Machine-learning estimates, not calculations

GaSb (F-43m), Ti migration by the vacancy mechanism, zinc-blende, on Ga's site, paired with a vacancy of Ga, charge -2 / ML-DFT (r2SCAN) / migration barrier 1.86 eV
polar orthorhombic HfO2, chromium diffusing interstitially, q = +2 / ML-DFT (r2SCAN) / migration barrier 2.64 eV
sinoite (Si2N2O), defect pair of boron replacing silicon and sulfur replacing nitrogen / surrogate hybrid DFT (HSE06) / complex binding energy (neutral defects, energy cost of separating the pair) 6.14 eV
SiC (P63mc), N migration by the interstitial mechanism, 4H, charge +1 / ML-predicted hybrid DFT (HSE06) / migration barrier 2.68 eV
monoclinic ZrO2 (P21/c), interstitial Co next to interstitial F / ML-predicted hybrid DFT (HSE06) / complex binding energy (neutral defects, energy cost of separating the pair) 3.17 eV
sphalerite (ZnS), defect pair of boron replacing zinc and silicon replacing sulfur / estimated hybrid DFT (HSE06) / complex binding energy ((B_Zn–Si_S)^{0} formed from B_Zn^{+} + Si_S^{-}, energy cost of separating the pair) 1.37 eV
zircon-type HfSiO4, silver diffusing interstitially, q = +2 / ML-hybrid DFT (HSE06) / migration barrier 0.3 eV
wurtzite GaN, defect pair of boron replacing gallium and the copper interstitial / surrogate hybrid DFT (HSE06) (remark: shallow levels aren't counted) / (+/−) level relative to the valence band maximum 2.97 eV
InGaZnO4 (P2/m), Sr on Zn's site next to Y on Ga's site, an ordered alloy / surrogate hybrid DFT (HSE06) / complex binding energy (neutral defects, energy cost of separating the pair) 0.05 eV
cubic diamond (C), defect pair of a bismuth substitutional and a magnesium substitutional / estimated hybrid DFT (HSE06) / complex binding energy ((Bi_C–Mg_C)^{0} formed from Bi_C^{+} + Mg_C^{-}, energy cost of separating the pair) 4.65 eV
bixbyite In2O3 (Ia-3), defect pair of strontium replacing indium and a native oxygen interstitial / surrogate hybrid DFT (HSE06) / complex binding energy ((Sr_In–O_i)^{+} formed from Sr_In^{-} + O_i^{2+}, energy cost of separating the pair) 1.54 eV
wurtzite ZnO, defect pair of nitrogen replacing oxygen and rhenium replacing zinc / ML-estimated hybrid DFT (HSE06) / complex binding energy (neutral defects, energy cost of separating the pair) 2.3 eV
diamond cubic Si (Fd-3m), Lu on Si's site next to S on Si's site / ML-predicted hybrid DFT (HSE06) / complex binding energy ((Lu_Si–S_Si)^{+} formed from Lu_Si^{-} + S_Si^{2+}, energy cost of separating the pair) 2.03 eV
α-quartz GeO2 (P3121), Cl on O's site next to Hf on Ge's site / estimated hybrid DFT (HSE06) / complex binding energy ((Cl_O–Hf_Ge)^{+} formed from Cl_O^{+} + Hf_Ge^{0}, energy cost of separating the pair) 0.15 eV
alpha-Al2O3, defect pair of lithium replacing aluminum and a native oxygen interstitial / ML-hybrid DFT (HSE06) (remark: shallow levels aren't counted) / (2−/4−) level relative to the valence band maximum 5.02 eV
zinc blende InP (F-43m), defect pair of germanium replacing indium and the sodium interstitial / ML-predicted hybrid DFT (HSE06) / complex binding energy (Fermi energy at mid-gap, energy cost of separating the pair) -0.35 eV